{"compound": "AcP", "space_group": "Fm-3m", "method": "ML-HSEsol", "remark": "without LO-TO splitting", "ω_max(Γ) [cm⁻¹]": 137}
{"compound": "Be2CrOsO6", "space_group": "R-3", "method": "ML-r2SCAN+U", "remark": "without LO-TO splitting", "ω_max(Γ) [cm⁻¹]": 883}
{"compound": "Ba7PbNb16O48", "space_group": "Fmm2", "method": "ML-HSE06", "remark": "without LO-TO splitting", "ω_max(Γ) [cm⁻¹]": 935}
{"compound": "K2PaSnF11", "space_group": "P-3", "method": "ML-r2SCANh", "remark": "without LO-TO splitting", "ω_max(Γ) [cm⁻¹]": 618}
{"compound": "Ba3Al2N4", "space_group": "Pnma", "method": "ML-HSEsol", "remark": "without LO-TO splitting", "ω_max(Γ) [cm⁻¹]": 750}
{"compound": "K2RbNa2LiGa2O6", "space_group": "P21/c", "method": "ML-r²SCAN", "remark": "without LO-TO splitting", "ω_max(Γ) [cm⁻¹]": 709}
{"compound": "Li4In4Te2Se3S3", "space_group": "R3m", "method": "ML-r2SCAN+rVV10", "remark": "without LO-TO splitting", "ω_max(Γ) [cm⁻¹]": 402}
{"compound": "CoH26C24N2O10", "space_group": "R32", "method": "ML-r²SCAN", "remark": "without LO-TO splitting", "ω_max(Γ) [cm⁻¹]": 3458}
{"compound": "CrGa3Sb2S11", "space_group": "I-42m", "method": "ML-r2SCAN+rVV10", "remark": "without LO-TO splitting", "ω_max(Γ) [cm⁻¹]": 399}
{"compound": "ErNiC2", "space_group": "Amm2", "method": "ML-r²SCAN", "remark": "without LO-TO splitting", "ω_max(Γ) [cm⁻¹]": 1430}
{"compound": "Co3B", "space_group": "Pnma", "method": "ML-r²SCAN", "remark": "without LO-TO splitting", "ω_max(Γ) [cm⁻¹]": 606}
{"compound": "CaCrMoO4", "space_group": "Pmmn", "method": "ML-r2SCAN+U", "remark": "without LO-TO splitting", "ω_max(Γ) [cm⁻¹]": 680}